These calculated values have been blurred a little, so none is exact.

Approximate DFT-r2SCAN puts the segregation energy from bulk Si0.75Ge0.25 for Sn replacing Ge or Si at the interface between Si0.75Ge0.25 and the Si(110) substrate (1.19×10¹⁴ per cm²) (remark: the alloy is an ordered stand-in) at about 0.0 eV.
In the approximate DFT-r2SCAN description of Zr migration by the vacancy mechanism in Ti (P63/mmc, hcp, on Ti's site, paired with a vacancy of Ti), the maximum saddle-point energy of jumps in which the solute moves is 0.54 eV.
For Sc substituting for Al or Ga at the Al0.25Ga0.75N/GaN(0001) interface (2.85×10¹⁴ per cm²), approximate DFT-HSE06 gives the change in the band offsets of Al0.25Ga0.75N relative to GaN as about 0.00 eV.
Based on approximate DFT-r2SCAN, the segregation energy from bulk Si for a substitutional Zn impurity (Ge or Si site) at the Ge-on-Si(110) interface (0.8×10¹⁴ per cm²) is estimated at about -1.0 eV.
